Approximate values from a learned model for known or invented materials.

## C₁₁H₁₄N₂O₄S (P2₁, monoclinic)
ML-r²SCAN+rVV10 results
estimated energy gap: 3.82 eV

## Mg₃V₄S₈ (R3m, rhombohedral)
ML-r²SCAN results
estimated energy gap: 0.08 eV